Surrogate-model predictions for materials that may not exist (not first-principles results).

With ML-DFT-r2SCAN, we obtain for monoclinic Bi7LuGe6O24 [P2_1/m, no. 11] an electron effective mass m* of 1.02 m₀.

With ML-r2SCAN+rVV10, we obtain for monoclinic Se8H11FBr6O7 [Cc, no. 9] an electron effective mass m* of 3.6 m₀.

With ML-r2SCAN+U, we obtain for cubic YLiCs2F6 [Fm-3m, no. 225] an electron effective mass m* of 0.54 m₀.

With ML-r2SCAN+rVV10, we obtain for trigonal RhRb2LiCl6 [P-3m1, no. 164] an electron effective mass m* of 1.65 m₀.

With ML-r2SCAN, over all directions, we obtain for trigonal AgYP2S6 [P-31c, no. 163] an electron effective mass m* of 1.66 m₀.

With ML-r2SCAN, without spin-orbit coupling, over all directions, we obtain for monoclinic BiLuLaLiO6 [P2_1, no. 4] an electron effective mass m* of 0.88 m₀.

Calculations on triclinic Tl3GeTe3 [P-1, no. 2] with ML-r2SCAN+rVV10 yield an electron effective mass m* of 0.40 m₀.

With ML-r2SCAN+rVV10, we obtain for C13H19MoO4S [P21] an electron effective mass m* of 21.1 m₀.